These calculated values have been blurred a little, so none is exact.

As for C in place of Ge at the interface of GaAs on Ge(001) (1.55×10¹⁴ per cm²), the band offset shift (GaAs − Ge) with approximate r2SCAN comes out at about 0.09 eV.
As for Ga on Sn's site next to a vacancy of O in α-SnO (P4/nmm), the pairing energy (neutral pair from neutral constituents, positive if bound) with approximate HSE06 comes out at about 0.31 eV.
For reference, the approximate HSE06 pairing energy (EF at midgap, positive if bound) for a Sn substitutional on Si next to a H interstitial defect in α-quartz SiO2 (P3221, No. 154) is about 0.2 eV.
Turning to Cu hopping between interstitial positions in zinc blende GaP (F-43m, No. 216, +1 charge state), the approximate r2SCAN E_mig for 3D diffusion amounts to 1.12 eV.
We consider a Nb2O5(001) (C2/c)/SrH2(001) (Pnma) heterostructure, for which the approximate r2SCAN+rVV10 with HSE06 band edges VBO (Nb2O5 − SrH2) is about -2.18 eV.
The approximate HSE06 data give the pairing energy (Sr_Hf^{-2} + Zr_Hf^{0} -> (Sr_Hf-Zr_Hf)^{-2}, positive if bound) for Sr on Hf's site next to Zr on Hf's site in HfO2 (Pca21) as -0.1 eV.
At the approximate HSE06 level, the pairing energy (Ca_Al^{+1} + Zn_Al^{0} -> (Ca_Al-Zn_Al)^{+1}, positive if bound) for a Ca substitutional on Al next to a Zn substitutional on Al in α-Al2O3 (R-3c, No. 167) (remark: the host may rearrange around Ca_Al–Zn_Al(+1)) is about 0.92 eV.
